Estimated by a model fitted to DFT

When a hexagonal NbSe₂(0001)/hexagonal NbAu₂(101̄0) stack is calculated with ML-r²SCAN+rVV10, the work of separation is 2.37 J/m².
When a monoclinic CuAl(001)/cubic Li₂S(111) stack is calculated with ML-r²SCAN+rVV10 (remark: this method failed a lab check: work of separation), the work of separation is 0.9 J/m².
We ran ML-r²SCAN+rVV10 on a C15 YPt₂(110)/cubic BP(110) stack (remark: this method failed a lab check: work of separation) and found that its work of separation is 2.68 J/m².
We ran ML-r²SCAN+rVV10 on an orthorhombic Mo₂C(101)/InSe(0001) (P6₃/mmc) stack (remark: this method failed a lab check: work of separation) and found that its work of separation is 1.51 J/m².
When Cmcm LaRh(010) on P63/mmc Li3As(10-11) is calculated with ML-r²SCAN+rVV10 (remark: this method failed a lab check: work of separation), the work of separation is 1.02 J/m².
When a C15 YNi₂(100)/tetragonal K₂PtCl₄(001) stack is calculated with ML-r²SCAN+rVV10 (remark: this method failed a lab check: work of separation), the work of separation is 2.06 J/m².
When an orthorhombic V₂B₃(010)/orthorhombic Cu₃Ge(100) stack is calculated with ML-r²SCAN+rVV10, the work of separation is 3.47 J/m².
We ran ML-r²SCAN+rVV10 on Pm-3m TmIn3(111) on P4/mmm NbIr(101) and found that its work of separation is 3.02 J/m².
We ran ML-r²SCAN+rVV10 on Im-3m Li(110) on Pnma PdGe(101) and found that its work of separation is 2.16 J/m².
We ran ML-r²SCAN+rVV10 on a rhombohedral NiS(101̄1)/tetragonal SnF₄(001) stack (remark: this method failed a lab check: work of separation) and found that its work of separation is 0.28 J/m².
We ran ML-r²SCAN+rVV10 on a fluorite-type PtIn₂(111)/tetragonal WSi₂(110) stack and found that its work of separation is 2.01 J/m².
When a cubic AuZn(100)/cubic ZnGa₂O₄(100) stack is calculated with ML-r²SCAN+rVV10 (remark: this method failed a lab check: work of separation), the work of separation is 1.82 J/m².